crystal, symmetry, method, Fermi-surface rms average of v_F [×10⁵ m/s]
monoclinic Sr₄In, P2₁/c, ML-r2SCAN meta-GGA, 2.49
Sr19Ge4Ir6Au2, C2/c, ML-r2SCAN meta-GGA, 2.06
TmNb6Te8, R3, ML-r2SCAN meta-GGA, 2.00
tetragonal Zr₃InSn₂, I4̄, ML-r2SCAN meta-GGA, 2.90
hexagonal Zr₂Cu₁₂P₇, P6̄, ML-r2SCAN meta-GGA, 3.05
trigonal Zr₄Mn₆Pd₇Au, P3, ML-r2SCAN meta-GGA, 2.22
tetragonal RhMgGe, P4/nmm, ML-r2SCAN meta-GGA, 5.47
tetragonal BaNi₂Rh₂, P4/nmm, ML-r2SCAN meta-GGA, 3.01
MoAg40Au15, P1, ML-r2SCAN meta-GGA, 7.46
tetragonal Ba₈Ca₇MgGe₂₁P₃, P4mm, ML-r2SCAN meta-GGA, 4.17
monoclinic YSn₉Ge₂Ir₆Rh₄, P2₁/m, ML-r2SCAN meta-GGA, 4.16
tetragonal Y₅Sc₄Fe₄, I4/m, ML-r2SCAN meta-GGA, 1.66
Ta6CoB2, P-62m, ML-r2SCAN meta-GGA, 3.43
monoclinic SrSc₃Zn₄Ga₂Si₁₂, Cm, ML-r2SCAN meta-GGA, 5.01
tetragonal Ga₂Fe₄SnPt₂, I4/mmm, ML-r2SCAN meta-GGA, 5.38
cubic V₃Mg₂C, P4₁32, ML-r2SCAN meta-GGA, 1.65
tetragonal TiV₂W₅, I4/mmm, ML-r2SCAN meta-GGA, 5.72
orthorhombic CaMoN₂, Pnma, ML-r2SCAN meta-GGA, 3.21
Rh2GaB2, I4/mmm, ML-r2SCAN meta-GGA, 4.81
orthorhombic BaAgPdZn₂, Imm2, ML-r2SCAN meta-GGA, 6.85
Cr3GeSb2PtRh2, F-43m, ML-r2SCAN meta-GGA, 3.65
trigonal Nb₄ZnGaPd₆, P3̄m1, ML-r2SCAN meta-GGA, 3.51
tetragonal Fe₄Cr₁₅Ga, P4/mmm, ML-r2SCAN meta-GGA, 1.90
hexagonal SrCdSn, P6̄2m, ML-r2SCAN meta-GGA, 4.32